Within ML-HSE06, gallium substituting for germanium (Ga_Ge) in ordered Sn0.5Ge0.5Te in R3m (remark: further charges may be stable) is found to have a transition level above valence band (0/-1) of 0.01 eV. Germanium substituting for nitrogen (Ge_N) in Ba3P6O6N8 in P-3 was studied in ML-HSE06 (remark: further charges may be stable), where its transition level above valence band (0/-1) equals 2.85 eV. Lithium substituting for magnesium (Li_Mg) in CaMgF4 in Cmc21 was studied in ML-DD-RSH-CAM (remark: further charges may be stable), where its transition level above valence band (0/-1) equals 3.96 eV. Within ML-r2SCAN+rVV10 with HSE06 band edges, a vacant selenium site (Va_Se) in ordered Mg0.5Zn0.5Se in Pna21 (remark: further charges may be stable) is found to have a transition level above valence band (0/-1) of 2.94 eV. A zirconium self-interstitial (Zr_i) in SrZrO3 (strontium zirconate) in R-3c was studied in ML-r2SCAN with HSE06 band edges (remark: further charges may be stable), where its transition level above valence band (0/-1) equals 4.80 eV. Ni on Pt's site in PtO2 in Pnnm was studied in ML-r2SCAN with HSE06 band edges (remark: further charges may be stable), where its transition level above valence band (0/-1) equals 0.73 eV. Within ML-DD-RSH-CAM, silicon substituting for phosphorus (Si_P) in ZnP4 (zinc tetraphosphide) in P41212 (remark: further charges may be stable) is found to have a transition level above valence band (0/-1) of 0.02 eV. Aluminum substituting for zirconium (Al_Zr) in ordered Sr5Zr0.5Ti1.5SiO7 in P21/m was studied in ML-HSE06 (remark: further charges may be stable), where its transition level above valence band (0/-1) equals 0.27 eV. Carbon substituting for phosphorus (C_P) in SiP (silicon phosphide) in Cmc21 was studied in ML-HSE06 (remark: further charges may be stable), where its transition level above valence band (0/-1) equals 0.63 eV. Within ML-r2SCAN+rVV10 with HSE06 band edges, a vacant hydrogen site (Va_H) in Na2HPO3·H2O in P21/c (remark: further charges may be stable) is found to have a transition level above valence band (0/-1) of 2.30 eV. Indium on the aluminum site (In_Al) in Sr2InAlSe5 in Cmc21 was studied in ML-HSE06 (remark: further charges may be stable), where its transition level above valence band (0/-1) equals 2.06 eV. Within ML-HSE06, titanium substituting for aluminum (Ti_Al) in ordered CuAlTe1.5S0.5 in C2 (remark: further charges may be stable) is found to have a transition level above valence band (0/-1) of 1.30 eV. Mg on Ga's site in CuGaTe2 in I-42d was studied in ML-HSE06 (remark: further charges may be stable), where its transition level above valence band (0/-1) equals 0.03 eV. Tin on the tellurium site (Sn_Te) in LiCuSnTe2 in Pnma was studied in ML-r2SCAN+rVV10 with HSE06 band edges (remark: further charges may be stable), where its transition level above valence band (0/-1) equals 0.30 eV. Within ML-r2SCAN with HSE06 band edges, iodine substituting for oxygen (I_O) in Sr3MgPtO6 in R-3c (remark: further charges may be stable) is found to have a transition level above valence band (0/-1) of 2.93 eV. Nitrogen substituting for oxygen (N_O) in TaOI2 in C2/m was studied in ML-HSE06 (remark: further charges may be stable), where its transition level above valence band (0/-1) equals 0.56 eV. A germanium self-interstitial (Ge_i) in Cu2GeS3 (copper germanium sulfide) in Cmc21 was studied in ML-HSE06 (remark: further charges may be stable), where its transition level above valence band (0/-1) equals 1.03 eV. Aluminum substituting for silicon (Al_Si) in Cu2ZnSiSe2S2 in C2 was studied in ML-HSE06 (remark: further charges may be stable), where its transition level above valence band (0/-1) equals 0.08 eV. Within ML-r2SCAN+rVV10 with HSE06 band edges, fluorine substituting for sulfur (F_S) in NaLaS2 (sodium lanthanum sulfide) in R-3m (remark: further charges may be stable) is found to have a transition level above valence band (0/-1) of 3.40 eV. Nitrogen substituting for oxygen (N_O) in SrNdMgTaO6 in Pc was studied in ML-HSE06 (remark: further charges may be stable; 4f levels left out), where its transition level above valence band (0/-1) equals 2.07 eV. Interstitial H in ZnAs2O4 in P21/c was studied in ML-DD-RSH-CAM (remark: further charges may be stable), where its transition level above valence band (0/-1) equals 4.51 eV. Within ML-DD-RSH-CAM, fluorine substituting for sulfur (F_S) in SnS2 (tin disulfide) in R-3m (remark: further charges may be stable) is found to have a transition level above valence band (0/-1) of 2.45 eV. Within ML-r2SCAN with HSE06 band edges, nitrogen substituting for oxygen (N_O) in Lu2ScAuO5 in C2/m (remark: further charges may be stable) is found to have a transition level above valence band (0/-1) of 1.10 eV. Nb on Zr's site in ZrO2 in P21/c was studied in ML-HSE06 (remark: further charges may be stable), where its transition level above valence band (0/-1) equals 4.38 eV. Within ML-r2SCAN with HSE06 band edges, Se on Al's site in AgAlSe2 in I-42d (remark: further charges may be stable) is found to have a transition level above valence band (0/-1) of 1.19 eV. Within ML-r2SCAN with HSE06 band edges, aluminum substituting for germanium (Al_Ge) in Li4GeO4 (lithium orthogermanate) in Cmcm (remark: further charges may be stable) is found to have a transition level above valence band (0/-1) of 2.24 eV. Within ML-r2SCAN with HSE06 band edges, a vacant oxygen site (Va_O) in Rb2SrCd2O4 in C2/m (remark: further charges may be stable) is found to have a transition level above valence band (0/-1) of 3.01 eV. Within ML-r2SCAN with HSE06 band edges, sulfur substituting for fluorine (S_F) in ordered Ga0.5Al0.5F3 in R-3 (remark: further charges may be stable) is found to have a transition level above valence band (0/-1) of 6.14 eV. Calcium on the lead site (Ca_Pb) in Ca3PbS4 in P21/m was studied in ML-HSE06 (remark: further charges may be stable), where its transition level above valence band (0/-1) equals 2.55 eV. Within ML-HSE06, a vacant fluorine site (Va_F) in AlF3 (aluminum fluoride) in R-3c (remark: further charges may be stable) is found to have a transition level above valence band (0/-1) of 8.09 eV. Sodium substituting for barium (Na_Ba) in Ba4In2Te2Se5 in P4/mbm was studied in ML-DD-RSH-CAM (remark: further charges may be stable), where its transition level above valence band (0/-1) equals 0.44 eV. Within ML-HSE06, germanium substituting for phosphorus (Ge_P) in LiPSe2 in Pbca (remark: further charges may be stable) is found to have a transition level above valence band (0/-1) of 0.68 eV.